Estimates, from a fitted model

For each compound: ML-estimated formation enthalpy [eV per atom]; ML-estimated highest Γ-point phonon frequency [cm⁻¹]; ML-estimated bulk modulus [GPa]; ML-estimated thermal conductivity [W/m·K]; ML-estimated Debye temperature [K]
intermetallic Tl2Ni 0.07 163 61 22.4 160
Hf3MnV2Ge3O18 -2.69 944 130 2.91 420
AgO4 0.10 1031 24 3.66 240
intermetallic Eu2Bi -0.98 108 31 1.34 160
CaCeS3 (calcium cerium sulfide) -2.26 348 60 1.84 300
Mo4As2O15 -1.76 1024 36 2.48 310
MoPbF6 (molybdenum lead fluoride) -2.55 626 20 1.27 200
TiZn -0.23 259 110 30.5 380
Au5Rh 0.05 170 180 73 180
SrMo6O13 (strontium molybdenum oxide) -2.19 781 170 4.73 490
rubidium orthovanadate -2.33 857 32 1.10 220
Sn0.8Pd0.2Cl2 -1.08 317 21 0.62 170
RbReS4 (rubidium rhenium sulfide) -0.68 510 15 1.65 150
Sc5As3 -1.27 305 90 3.26 380
intermetallic TiNi5 -0.30 331 200 25.4 440
Mn6O0.3N5.1 (space group I4/mmm) -0.45 640 140 15.7 550